TlAgPaSe3 (Cmcm) by ML-r2SCAN meta-GGA => average electron effective mass 5.5 m_e
Zn2PdSnS6 (Fm-3m) by ML-r2SCAN meta-GGA => average electron effective mass 0.33 m_e
Ca3Co(TeO3)4 (I41/a) by ML-r2SCAN+U => average electron effective mass 3.7 m_e
CaCr2HfO6 (R3) by ML-r2SCAN+U => average electron effective mass 3.0 m_e
Sr2ScVO6 (C2/m) by ML-r2SCAN meta-GGA => average electron effective mass 0.93 m_e
PbBeBr4 (I41/amd) by ML-r2SCAN+rVV10 => average electron effective mass 0.96 m_e
Sr6Al7O16F (I-42d) by ML-r2SCAN meta-GGA => average electron effective mass 0.47 m_e
Si3H10Cl2O2 (Pna21) by ML-r2SCAN+rVV10 => average electron effective mass 1.76 m_e
KUNbO6 (Imma) by ML-r2SCAN meta-GGA => average electron effective mass 25.5 m_e
C10Cl9AgF3N3O3S (P-1) by ML-r2SCAN+rVV10 => average electron effective mass 7.2 m_e
Sn2Cr2O7 (P-1) by ML-r2SCAN+U => average electron effective mass 0.46 m_e
Sc2TiS5 (Cmcm) by ML-r2SCAN meta-GGA => average electron effective mass 1.45 m_e
LiMg2LaS4 (P2/m) by ML-r2SCAN meta-GGA => average electron effective mass 0.57 m_e
Mg2VO3(PO4) (Cm) by ML-r2SCAN meta-GGA => average electron effective mass 8.9 m_e
C12H17NOZn (P-1) by ML-r2SCAN meta-GGA => average electron effective mass 6.3 m_e
CsPaO3 (Pm-3m) by ML-r2SCAN+rVV10 => average electron effective mass 11.6 m_e